# Predictions of a model fitted to DFT for real and hypothetical materials (not simulated directly)

When N incorporated on the Se sublattice (NSe) in CaCdSe2 (calcium cadmium selenide) (space group P2/m, No. 10) is calculated with ML-r²SCAN with HSE06 band edges (remark: further charges may be stable), the E(0/−) - E_VBM is 0.3 eV. When amorphous Se oxynitride with 33% N is calculated with ML-DFT-r2SCAN (remark: a learned potential made the glass), the zero-frequency dielectric constant is 9. We ran ML-DFT-r2SCAN on BaPd2SbP (space group I4/mmm, No. 139) and found that its predicted band gap is 0.0 eV. We ran ML-DFT-r2SCAN on Co2ZnSn2 intermetallic (space group P4/mbm, No. 127) and found that its plasma frequency ω_p is 2.6 eV. When Ba3Sn2O7 (space group I4/mmm) is calculated with ML-DFT-r2SCAN (remark: without LO-TO splitting), the highest-frequency Γ mode without LO–TO splitting is 659 1/cm. We ran ML-DFT-r2SCAN on the (331) surface plane of Co2TaGe (cobalt tantalum germanide) (space group Fm-3m, No. 225) and found that its Cl adsorption energy (r2SCAN) is -2.1 eV. We ran ML-DFT-r2SCAN on largely disordered Rh3Y on amorphous HfO2 with 2 O/nm² between them (remark: a learned potential made the glass; this method failed a lab check) and found that its effective work function of the metal on the dielectric is 4.3 eV. We ran ML-DFT-r2SCAN on TlBSe3 (space group Cc) and found that its high-frequency dielectric constant ε_∞ (r2SCAN) is 7.5.